| compound | space group | system | method | remark | result |
|---|---|---|---|---|---|
| YPt4CuFe2 | Pmmm | - | ML-DFT-r2SCAN | - | bare plasma frequency ω$_{pl}$ 4.2 eV |
| ruthenium metal | P6$_3$/mmc | dilute-limit Sn incorporation | ML-DFT-r2SCAN | - | heat of solution with respect to the pure elemental solute 0.8 eV |
| BiSbTe2Se2 | Cm | - | ML-r2SCAN+rVV10 | - | bulk elastic modulus 26 GPa |
| Sr$_2$NiRh | Im$\bar{3}$m | - | ML-DFT-r2SCAN | - | bare plasma frequency ω$_{pl}$ 3.4 eV |
| largely disordered Zr$_3$Ni on HfO$_2$, with 4.5 interfacial O atoms per nm² | - | - | ML-DFT-r2SCAN | a learned potential made the glass | work of separation W$_{sep}$ without relaxation 3.7 J m⁻² |
| ZrFe$_4$B (0001) surface | P6/mmm | - | ML-DFT-r2SCAN | - | *OH adsorption energy ΔE from r2SCAN -1.7 eV |
| amorphous C$_{84}$N$_{16}$ (ρ = 3.004 g/cm³) | - | - | ML-r2SCAN+rVV10 | a learned potential made the glass | tensile modulus 616 GPa |
| Si/B$_2$Hf$_2$O$_7$ interface | - | - | ML-r2SCAN with hybrid band edges | a learned potential made the glass; this method failed a lab check | conduction-band offset ΔE$_c$ (barrier for electrons) 1.9 eV |
| In$_2$TeSe$_2$ | I4$_1$md | - | ML-r2SCAN+rVV10 | without LO-TO splitting | ω$_{max}$(Γ) 237 cm-1 |
| NaCo(SO4)2 | C2/m, no. 12 | vacancy-mediated O self-diffusion, ion charge: 2, path: the easiest | ML-r2SCAN+U on a learned potential's paths | - | E$_{mig}$ 0.9 eV |
| CdZn3Se4 | Pmn21 | - | ML-r2SCAN+rVV10 | without LO-TO splitting | ω$_{max}$(Γ) 227 cm-1 |
| BaPtCoO4 | P21/c | at 300 K | ML-r2SCAN+U | - | κ$_L$ (isotopically pure) 3.0 W/(m K) |
| Sc$_5$GaC$_2$ (11$\bar{2}$0) surface | P$\bar{3}$m1 | - | ML-DFT-r2SCAN | - | work function Φ 2.8 eV |
| Sr$_2$ZrAl | P2$_1$/m | - | ML-DFT-r2SCAN | - | bare plasma frequency ω$_{pl}$ 1.9 eV |
| Ti2Mo2Rh | I4/mmm | - | ML-DFT-r2SCAN | - | modulus of elasticity in shear 95 GPa |
| amorphous La$_2$O$_3$-doped SiO$_2$ (23.5 mol% La$_2$O$_3$) | - | - | an ML model of a learned potential | - | density ρ 3.9 g/cm³ |
| Zr$_2$CoN | P6$_3$/mmc | - | ML-DFT-r2SCAN | - | enthalpy of formation -1.0 eV/atom |
| NaCrCu7Ag3Cl24 | C2 | - | ML-r2SCAN+U+rVV10 | - | modulus of elasticity in shear 10 GPa |
| bcc niobium metal | - | dilute-limit Hf incorporation | ML-DFT-r2SCAN | - | heat of solution with respect to the pure elemental solute 0.3 eV |
| Ir$_2$Cu$_3$ (10$\bar{1}$4) surface | R$\bar{3}$m | - | ML-DFT-r2SCAN | - | surface energy σ 2.1 J m⁻² |
| Re(0001)/zabuyelite-structured Li$_2$CO$_3$(001) interface | - | - | ML-r2SCAN+rVV10 with HSE06 band edges | - | n-type Schottky barrier 3.9 eV |
| amorphous Y0.6Mg0.4O0.79N0.34 on GaN | - | - | ML-r2SCAN with hybrid band edges | a learned potential made the glass; this method failed a lab check | conduction-band offset ΔE$_c$ (barrier for electrons) 0.7 eV |
| amorphous Ga44Te44Sb12 | - | - | ML-r2SCAN with HSE06's shift | a learned potential made the glass; this method failed a lab check | estimated optical band gap (Tauc) 0.9 eV |
| YAu3B2 | P6/mmm | - | ML-DFT-PBEsol | - | resistivity ρ at 300 K 35 micro-ohm cm |